compound & space group & functional & remark & result \\
\hline
ZrTlCoSnP₂S₉ & P2₁/m & ML-r2SCAN & - & average linear thermal expansivity at room temperature 18.9 ×10⁻⁶ K⁻¹ \\
BaZr₂S₅ & Cm & ML-HSE06 & without LO-TO splitting & top zone-centre optical mode 394 cm^-1 \\
Ba₄Sn₁₁RuO₁₆ & P1 & ML-r2SCAN & - & valence-band hole effective mass 5.3 m₀ \\
R3̄c neodymium aluminate (0001)/P4₂/mnm tin dioxide (100) heterostructure & - & ML-r2SCAN+rVV10 with HSE06 band edges & 4f levels left out & valence band offset (film relative to the substrate) 0.20 eV \\